Output of a DFT surrogate (not simulated directly)

Al4CdAs4Se in Imm2, (011) face by ML-r2SCAN+D4 → ionization potential (IP) 5.62 eV
CaCN2 in R-3m, (01-12) face by ML-DFT (r2SCAN) → ionization potential (IP) 4.90 eV